Surrogate-model predictions

Crystal, Space group, Case, Theory, Remark, Result
wurtzite GaN, P6₃mc, La(Ga)–P(N) center, estimated HSE, shallow levels aren't counted, (2+/+) charge transition level below the CBM 2.77 eV
α-Al2O3, R-3c, Mg on Al's site next to interstitial Cr, ML-HSE, shallow levels aren't counted, (-/2-) charge transition level below the CBM 0.2 eV
3C-SiC, F4̄3m, C(Si)–Cl(C) center, ML-predicted HSE, shallow levels aren't counted, (+/0) charge transition level below the CBM 0.04 eV